# Output of a DFT surrogate for possibly hypothetical materials

hexagonal Sc₄Ti₈Si₃Sn₃ (P6̄m2); ML-r2SCAN; imaginary dielectric function ε_2 (interband only) at 2 eV: 19.2
monoclinic Co₄Zn₃Hf₆Ba₆N₇ (Pm); ML-r2SCAN; imaginary dielectric function ε_2 (interband only) at 2 eV: 12.1
monoclinic CuPbBa₂O (Cm); ML-r2SCAN; imaginary dielectric function ε_2 (interband only) at 2 eV: 8.7
Zr6BSe2 (P-62m); ML-r2SCAN; imaginary dielectric function ε_2 (interband only) at 2 eV: 26.5
trigonal GaVTiN (P3̄m1); ML-r2SCAN; imaginary dielectric function ε_2 (interband only) at 2 eV: 21.9
orthorhombic Pt₆Ni₅Mo (Cmmm); ML-r2SCAN; imaginary dielectric function ε_2 (interband only) at 2 eV: 33.6
BaPtSc2 (Cmcm); ML-r2SCAN; imaginary dielectric function ε_2 (interband only) at 2 eV: 12.6
monoclinic La₄GeTe₂Se (P2/m); ML-r2SCAN+rVV10; imaginary dielectric function ε_2 (interband only) at 2 eV: 5.85
BaNiGa3 (Pm-3m); ML-r2SCAN; imaginary dielectric function ε_2 (interband only) at 2 eV: 27.1
K3Al7Ag4 (C2/m); ML-r2SCAN; imaginary dielectric function ε_2 (interband only) at 2 eV: 19.6
orthorhombic Al₆Ru₅Ge (Immm); ML-r2SCAN; imaginary dielectric function ε_2 (interband only) at 2 eV: 19.5
monoclinic ordered Sr₂Al₀.₅In₀.₅ (C2/c); ML-r2SCAN; imaginary dielectric function ε_2 (interband only) at 2 eV: 10.0
rhombohedral Sn₂PtLa (R3̄m); ML-r2SCAN; imaginary dielectric function ε_2 (interband only) at 2 eV: 17.2
triclinic TlAl₃Mn₃Ho₃Gd (P1); ML-r2SCAN; imaginary dielectric function ε_2 (interband only) at 2 eV: 19.0
monoclinic PdZn₂Sc₂Y₂Dy (P2/c); ML-r2SCAN; imaginary dielectric function ε_2 (interband only) at 2 eV: 14.8
tetragonal AuPd₆Ti (P4/mmm); ML-r2SCAN; imaginary dielectric function ε_2 (interband only) at 2 eV: 36.1
hexagonal Cu₂La₃In (P6/mmm); ML-r2SCAN; imaginary dielectric function ε_2 (interband only) at 2 eV: 18.3
CaCuAg (Pnma); ML-r2SCAN; imaginary dielectric function ε_2 (interband only) at 2 eV: 12.4
AmOBr (P4/nmm); ML-r2SCAN+rVV10; imaginary dielectric function ε_2 (interband only) at 2 eV: 0.452
orthorhombic Mo₂WSc (Imm2); ML-r2SCAN; imaginary dielectric function ε_2 (interband only) at 2 eV: 28.4
monoclinic Cu₆Si₄Ni₁₅Pd₂ (Pm); ML-r2SCAN; imaginary dielectric function ε_2 (interband only) at 2 eV: 17.7
Mn4SnSe8 (R-3m); ML-r2SCAN; imaginary dielectric function ε_2 (interband only) at 2 eV: 10.1
rhombohedral CuPdBa₃ (R3); ML-r2SCAN; imaginary dielectric function ε_2 (interband only) at 2 eV: 9.3
tetragonal In₄PdTi₅ (P4/mmm); ML-r2SCAN; imaginary dielectric function ε_2 (interband only) at 2 eV: 17.4